At the ML-DFT (r2SCAN) level, CaGe2Mn3 [#194] shows a d ln μ/d ln V of the magnetic moment μ of 0.51.